Surrogate-model predictions

## P4$_2$/mnm ZnF$_2$(110)/Fm$\bar{3}$m CaS(100) interface
estimated r²SCAN+rVV10 results
ideal work of separation (W$_{sep}$): 0.76 J/m²